a-Ge₀.₄₅As₀.₃₄Se₀.₂₁ by ML-DFT-r2SCAN (remark: a learned potential made the glass) → ε(0) 20.6
CeHf₂N₄ (Cmcm), (130) surface plane by ML-DFT-r2SCAN → ionization potential (IP) 3.52 eV
Y impurity in Cu at T = 800 K by ML-DFT-r2SCAN → Gibbs energy of GB segregation -1.41 eV
a-ZrHfTeOx (Zr:Hf:Te = 48:33:19) by ML-DFT-r2SCAN (remark: a learned potential made the glass) → ε(0) 20.0